These calculated values have been blurred a little, so none is exact

Compound; Symmetry; System; Theory; Remark; Result
ordered Hf0.5Zr0.5O2; Pc, no. 7; fluorine-tungsten pair (F_O–W_Hf), ordered alloy structure; approximate HSE06; -; triple donor level (+3/+2) above Ev 3.13 eV
monoclinic HfO2; P21/c, no. 14; carbon-hydrogen pair (C_O–H_i); approximate HSE06; "C_O–H_i(+7) may not be converged; C_O–H_i(+5) may not be converged"; transition level (+7/+5) above Ev 1.55 eV
α-Al2O3; R-3c; Cl on O's site next to Ge on Al's site; approximate HSE06; -; transition level (+2/0) above Ev 4.52 eV
N2OSi2; Cmc21, no. 36; vacancy-hydrogen pair (V_O–H_i); approximate HSE06; "the host may rearrange around v_O–H_i(-3); at or just beyond a band edge in HSE06"; triple acceptor level (-2/-3) above Ev 6.83 eV